Machine-learning estimates, not calculations

hexagonal NbN(10-11) on orthorhombic BiInO3(100) was studied in ML-r2SCAN+rVV10 (remark: this method failed a lab check: work of separation), where its ideal work of separation (W_sep) equals 3.06 J m⁻². orthorhombic CoB(001) on cubic BN(100) was studied in ML-r2SCAN+rVV10 (remark: this method failed a lab check: work of separation), where its ideal work of separation (W_sep) equals 3.22 J m⁻². Within ML-r2SCAN+rVV10, Pb(111) on top of NbC(001) (remark: this method has passed no lab check, and failed one on pairs that react) is found to have a separation work of 0.95 J m⁻². Im-3m Na(100) on Fm-3m Pb(111) was studied in ML-r2SCAN+rVV10, where its ideal work of separation (W_sep) equals 0.72 J m⁻².